These calculated values have been blurred a little, so none is exact

compound; space group; case; theory; remark; result
Ge; Fd-3m; vanadium migration by the interstitial mechanism, diamond-cubic, charge +1, unpaired electrons: 4; approximate HSE06 hybrid DFT; -; migration barrier (in all three dimensions) 0.28 eV
monoclinic Ga2O3; -; Zn replacing Ga adjacent to Zn replacing Ga; approximate HSE06 hybrid DFT; -; transition level above valence band (0/-1) 0.98 eV
4H-SiC; P63mc; Mg replacing Si adjacent to a Si vacancy defect; approximate HSE06 hybrid DFT; "Mg_Si–v_Si(-2) can rearrange into a lower defect; Mg_Si–v_Si can rearrange into a lower defect; v_Si can rearrange into a lower defect"; binding energy (positive if they attract) (Mg_Si(-2) + v_Si(0) → Mg_Si–v_Si(-2)) 0.04 eV
baddeleyite-type HfO2; -; Ta replacing Hf adjacent to N in an interstitial position; approximate HSE06 hybrid DFT; "Ta_Hf–N_i(-2) can rearrange into a lower defect; Ta_Hf–N_i can rearrange into a lower defect"; transition level above valence band (-2/-3) 5.68 eV